{"compound": "Ti4MoAl", "space_group": "P3m1", "method": "ML-DFT-PBEsol", "formation energy [eV per atom]": -0.2}
{"compound": "intermetallic Mn₂Ga₃Pd₃", "space_group": "I4/mmm", "method": "ML-r2SCAN+rVV10", "predicted band gap [eV]": 0.0}
{"compound": "a-SbTeSe (atomic ratio Sb:Te:Se = 29:16:55)", "method": "ML-r2SCAN with HSE06's shift", "remark": "a learned potential made the glass; this method failed a lab check", "predicted Tauc gap [eV]": 1.0}
{"compound": "bilayer Nb₃TeBr₇", "method": "ML-r2SCAN+rVV10", "remark": "this method failed a lab check", "work of separation [J/m²]": 0.25}
{"compound": "B₄SnO₈", "space_group": "C2/m", "method": "ML-DFT-r2SCAN", "mean lattice thermal conductivity with one isotope of each element at 300 K by the Boltzmann equation in r2SCAN [W/(m K)]": 24}
{"compound": "KZn₂(BO₃)Cl₂", "space_group": "R32", "method": "ML-DFT-r2SCAN", "electronic permittivity": 2.4}
{"compound": "intermetallic YZn₃", "space_group": "Pm3̄n", "method": "ML-DFT-r2SCAN", "plasma frequency [eV]": 4.4}
{"compound": "P63/mmc BN(0001) on P42/mnm SnO2(100), fit 2", "method": "ML-r2SCAN+rVV10 with HSE06 band edges", "valence offset (film less substrate) [eV]": 2.3}